# Neural-network predictions for known or invented materials

ML-r²SCAN run on Ag2Cd3P10 (R3m, No. 160) finished: phonon free energy at 1000 K = -352 meV atom⁻¹
ML-r²SCAN run on ErCoB2 (Pnma, No. 62) finished: phonon free energy at 1000 K = -212 meV atom⁻¹
ML-r²SCAN run on Ba3Na6Mo7Se10O34 (P-1) finished: phonon free energy at 1000 K = -265 meV atom⁻¹
ML-r²SCAN run on CaLu2CoS5 (C2/m, No. 12) finished: phonon free energy at 1000 K = -372 meV atom⁻¹
ML-r²SCAN+rVV10 run on ITeF3 (P2_12_12_1, No. 19) finished: phonon free energy at 1000 K = -391 meV atom⁻¹
ML-r²SCAN run on BaGe(BO3)2 (R-3) finished: phonon free energy at 1000 K = -142 meV atom⁻¹
ML-r²SCAN run on CsErMgTe3 (Cmcm, No. 63) finished: phonon free energy at 1000 K = -532 meV atom⁻¹
ML-r²SCAN run on Rb2Mn3Se4 (P2/c, No. 13) finished: phonon free energy at 1000 K = -481 meV atom⁻¹
ML-r²SCAN run on Ti7SnO16 (P-1, No. 2) finished: phonon free energy at 1000 K = -176 meV atom⁻¹
ML-r²SCAN+rVV10 run on Fr2LiVS4 (Fddd, No. 70) finished: phonon free energy at 1000 K = -423 meV atom⁻¹
ML-r²SCAN run on Ca3Al4O9 (R3, No. 146) finished: phonon free energy at 1000 K = -178 meV atom⁻¹
ML-r²SCAN run on Na2Mo2O7 (P-1, No. 2) finished: phonon free energy at 1000 K = -241 meV atom⁻¹
ML-r²SCAN run on Ti4Ni3 (I-43d, No. 220) finished: phonon free energy at 1000 K = -373 meV atom⁻¹
ML-r²SCAN run on Ca4MgO5 (I4, No. 79) finished: phonon free energy at 1000 K = -228 meV atom⁻¹
ML-r²SCAN run on Ag6GeO4(TeO4) (P3m1) finished: phonon free energy at 1000 K = -341 meV atom⁻¹
ML-r²SCAN+rVV10 run on In4Rh4Se3S9 (P-62m, No. 189) finished: phonon free energy at 1000 K = -340 meV atom⁻¹
ML-r²SCAN+U run on FeSeO3 (R-3, No. 148) finished: phonon free energy at 1000 K = -240 meV atom⁻¹
ML-r²SCAN+U run on La7Np7O30 (R-3, No. 148) finished: phonon free energy at 1000 K = -267 meV atom⁻¹
ML-r²SCAN run on Ni5In (Cmmm) finished: phonon free energy at 1000 K = -358 meV atom⁻¹
ML-r²SCAN+U run on Ba5Ge3Te3Pt4O25 (C2/c, No. 15) finished: phonon free energy at 1000 K = -250 meV atom⁻¹
ML-r²SCAN+U run on Th7Mo7O30 (R-3, No. 148) finished: phonon free energy at 1000 K = -226 meV atom⁻¹
ML-r²SCAN run on KCa12Si4O18(SeO4)2F (R-3m, No. 166) finished: phonon free energy at 1000 K = -202 meV atom⁻¹
ML-r²SCAN+rVV10 run on Sr4GeTe2 (Cc, No. 9) finished: phonon free energy at 1000 K = -518 meV atom⁻¹
ML-r²SCAN run on CsNaScP3O10 (C2, No. 5) finished: phonon free energy at 1000 K = -186 meV atom⁻¹